## tetragonal LaOBr(001) grown on Dy2O2Se(103) [I4/mmm]
ML-r2SCAN+rVV10 results
remark: this method failed a lab check
work of separation: 0.52 J/m²

## amorphous Y0.48Sc0.28Si0.15Sr0.09Ox
ML-r²SCAN results
remark: a learned potential made the glass
formation energy: -3.47 eV/atom

## MoThLi2N4 (space group Pc)
ML-r²SCAN results
electronic permittivity by r2SCAN: 6.21

## Ni2NbGa (space group P63/mmc)
ML-revTPSS results
formation energy: -0.40 eV/atom

## Ge covered by a-Si0.9In0.1O1.95
ML-r2SCAN with hybrid band edges results
remark: a learned potential made the glass; this method failed a lab check
electron barrier: 3.30 eV

## Al2Be3C3 (space group Cm)
ML-r2SCAN+rVV10 results
shear modulus: 156 GPa

## ordered Mg0.75Zn0.25O (space group Pm-3m), Cu incorporated on the Mg sublattice (CuMg), at the allowed chemical potentials that minimize its formation energy
ML-r2SCAN with HSE06 band edges results
remark: further charges may be stable
formation energy with Fermi level in mid gap: 0.57 eV

## TiU2C2 (space group C2), (11-1)-oriented surface
ML-r²SCAN results
work function: 2.77 eV

## Sc3Cu4Ge4 (space group C2/m)
ML-r²SCAN results
formation energy: -0.58 eV/atom

## Ti-terminated orthorhombic perovskite-type CaTiO3(010) covered by Al(111)
ML-r2SCAN+rVV10 with HSE06 band edges results
electron barrier: 0.20 eV

## rhombohedral Ni3S2(10-11) grown on defect chalcopyrite ZnAl2Se4(100)
ML-r2SCAN+rVV10 results
remark: this method failed a lab check
work of separation: 0.43 J/m²

## Gd7Hf3Ge7Ru7Pb (space group Pnma), (120)-oriented surface
ML-RPBE results
adsorption energy of OH by RPBE: -1.69 eV

## Zr8Hf3ScRbN16 (space group R-3m)
ML-r²SCAN results
shear modulus: 37.0 GPa

## Sr6LaVB6O18 (space group P-1), (3-10)-oriented surface, from the bulk band edges
ML-r2SCAN+U results
ionization energy: 4.20 eV

## orthorhombic Sb2Se3(100) with a cubic TiPtGe(110) overlayer
ML-r2SCAN+rVV10 with HSE06 band edges results
valence offset (film less substrate): 0.45 eV

## Cu5V3Nb (space group P-62m)
ML-r²SCAN results
formation energy: 0.06 eV/atom

## Ti2MgNaO3F5 (space group Cmmm)
ML-r²SCAN results
electronic permittivity: 3.28

## Hf3B4O12 (space group I-43d), (100)-oriented surface, from the bulk band edges
ML-r²SCAN results
ionization energy: 8.33 eV

## TlRuP2O8 (space group R-3)
ML-r²SCAN results
electronic permittivity by r2SCAN: 5.35

## niobium tetrabromide (space group C2/m)
ML-r2SCAN+rVV10 results
mean lattice thermal conductivity with one isotope of each element at 300 K by the Boltzmann equation in r2SCAN: 1.86 W/(m K)

## Ir6Sc3Hf4Pr (space group Imm2), Ir diffusion via vacancies, path: the easiest
ML-r2SCAN on a learned potential's paths results
migration barrier: 2.44 eV

## Cs6Si5Ge3C2 (space group R3)
ML-r²SCAN results
hole mass: 3.9 m_e

## I41/amd TiO2(112) on Ia-3 Y2O3(110)
ML-r2SCAN+rVV10 results
remark: this method failed a lab check
work of separation: 1.40 J/m²

## Pa2FeCdO8 (space group I-4), O diffusion via vacancies, ion charge: -2, path: the easiest
ML-HSE06 on a learned potential's paths results
migration barrier: 0.49 eV

## amorphous silicon lanthanum oxynitride (Si0.75La0.25O1.633N0.161)
an ML model of a learned potential results
density: 3.43 g/cm³

## Au31Cu5TlS20O (space group I-4m2)
ML-r²SCAN results
mean lattice thermal conductivity with one isotope of each element at 300 K by the Boltzmann equation in r2SCAN: 0.80 W/(m K)

## In0.6875Al0.3125As0.875P0.125/InAs, pseudomorphic on InP(110)
ML-HSE06 + SOC results
remark: this method failed a lab check
electron barrier from the first layer into the second: -0.44 eV

## silicon nitride (space group C2/m), (010)-oriented surface
ML-r²SCAN results
surface energy: 2.36 J/m2

## I4/mcm TiSb2(101) on Fd-3m Si(110), fit 2
ML-r2SCAN+rVV10 with HSE06 band edges results
remark: this method failed a lab check
electron barrier: 0.52 eV

## Be2AgB2 (space group R-3m)
ML-r2SCAN+rVV10 results
formation energy: 0.02 eV/atom

## GaAs1−xPx (x = 0.25)/MgS, pseudomorphic on In0.5625Ga0.4375P(001)
ML-HSE06 + SOC results
remark: this method failed a lab check
electron barrier from the first layer into the second: 0.48 eV

## amorphous Al70B17Si13 oxynitride with 6% N
ML-r2SCAN+rVV10 results
remark: a learned potential made the glass
formation energy: -2.93 eV/atom